Br6 Cs2 S1 in P4/mnc / ML-r²SCAN+rVV10 shifted to the HSE06 gap / theoretical maximum power conversion efficiency of a 0.5 μm thick solar cell from direct absorption 9.4 %
amorphous Ga90B10 at 2.364 g/cm³ / ML-r²SCAN+rVV10 (remark: a learned potential made the glass; the potential biases the coordination) / average coordination number Z 5.0
Cu2 F6 Si1 in I4/m / ML-r²SCAN+U shifted to the HSE06 gap / E_onset (direct absorption, α = 10/μm) 4.88 eV
Cs1 Na1 O6 P2 in P2₁/c / ML-r2SCAN / gap to the next-higher conduction band 0.83 eV